Machine-learning estimates, not calculations

rutile SnO2, Lu_Sn-N_O complex by surrogate HSE06 -> binding energy at E_F = mid-gap -0.13 eV
wurtzite GaN (P63mc), P atom occupying a N site next to an O atom at an interstitial site by surrogate HSE06 (remark: shallow levels aren't counted) -> ε(+3/+2) − E_V 0.37 eV